Approximate values: calculated results with some random noise added.

Checked the approximate HSE06 metastable trap depth Ec − Et (2-/3-) for Sr on Hf's site next to interstitial H in monoclinic HfO2 (P21/c) and got about 3.1 eV.
Applied to an interfacial Al_Ge or Al_Si defect in the Ge/Si(111) heterostructure (sheet concentration of 1.95×10¹⁴ atoms/cm²), approximate HSE06 gives the interface segregation energy E_seg with respect to bulk Si as -0.5 eV.
Density functional theory with approximate r2SCAN puts the energy with respect to the main interfacial site when substituting for phosphorus in the fourth atomic layer of InP for Bi in place of As or P at the interface of In0.5Ga0.5As on InP(001) (1.43×10¹⁴ per cm²) at 0.0 eV.
Question: For the gallium–vacancy complex (GaSb–VSb) in GaSb (remark: Ga_Sb–v_Sb can rearrange into a lower defect; v_Sb can rearrange into a lower defect), what is the binding energy (positive = bound) for Ga_Sb (q = -2) + v_Sb (q = +1) → (Ga_Sb–v_Sb) (q = -1) in approximate HSE06? Answer: about 0.42 eV.
With the approximate HSE06 + SOC functional, the conduction band offset (second layer relative to the first layer) for In0.4375Ga0.5625P/GaAs on GaAs(001) works out to -0.2 eV.
In approximate HSE06, the binding energy (positive = bound) for EF at the VBM associated with the carbon–silicon complex (CO–SiAl) in α-Al2O3 (remark: the host may rearrange around C_O–Si_Al(+7); C_O–Si_Al(+7) may not be converged; C_O(+6) may not be converged) is about -1.9 eV.
For Sn for Si in plane 3 (site 1, with 4 Si as neighbours) at a contact of amorphous Ti0.50Si0.50 on Si, sample 14 (remark: the film changed), the approximate HSE06 + SOC ΔE_seg (bulk reference) is about -0.40 eV.
